Estimated by a model fitted to DFT

{"formula": "TiSi2(001) (Cmcm)/monoclinic InTaO4(11-1) junction", "xc": "ML-estimated r2SCAN+rVV10", "remark": "this method failed a lab check: work of separation", "separation work [J/m^2]": 1.4}
{"formula": "I-4 Ni3P(110) on P-3m1 Ag2BaS2(10-11)", "xc": "ML-estimated r2SCAN+rVV10", "remark": "this method failed a lab check: work of separation", "separation work [J/m^2]": 1.05}
{"formula": "Zn(0001) on an YAlO3(001) (orthorhombic perovskite type) substrate", "xc": "ML-estimated r2SCAN+rVV10", "remark": "this method failed a lab check: a work of adhesion's change between two substrates", "ideal work of separation (W_sep) [J/m^2]": 0.72}
{"formula": "Pm-3m TmTl(110) on P63/mmc Ta3AlC2(0001)", "xc": "ML-estimated r2SCAN+rVV10", "separation work [J/m^2]": 3.13}
{"formula": "Ba(110) on YPO4(100) (zircon structure)", "xc": "ML-estimated r2SCAN+rVV10", "remark": "this method failed a lab check: a work of adhesion's change between two substrates", "ideal work of separation (W_sep) [J/m^2]": 0.94}
{"formula": "P63/mmc Tl(0001) on R-3m TlBiTe2(0001)", "xc": "ML-estimated r2SCAN+rVV10", "remark": "this method failed a lab check: work of separation", "separation work [J/m^2]": 0.46}
{"formula": "CsCl-type ThTe(110)/cubic NaF(100) junction", "xc": "ML-estimated r2SCAN+rVV10", "remark": "this method failed a lab check: work of separation", "separation work [J/m^2]": 0.52}
{"formula": "tetragonal LaCuOS(102)/tetragonal BiOCl(001) junction", "xc": "ML-estimated r2SCAN+rVV10", "separation work [J/m^2]": 0.6}
{"formula": "orthorhombic Ti3B4(001)/cubic TiRu(100) junction", "xc": "ML-estimated r2SCAN+rVV10", "separation work [J/m^2]": 4.46}
{"formula": "Fm-3m ScSe(100) on Pm-3m Na3OCl(100)", "xc": "ML-estimated r2SCAN+rVV10", "remark": "this method failed a lab check: work of separation", "separation work [J/m^2]": 1.21}
{"formula": "monoclinic Nb2Se3(10-1)/tetragonal Mo5Ge3(110) junction", "xc": "ML-estimated r2SCAN+rVV10", "separation work [J/m^2]": 1.44}
{"formula": "Fm-3m MgS(100) on Pna21 BiInO3(100)", "xc": "ML-estimated r2SCAN+rVV10", "separation work [J/m^2]": 0.86}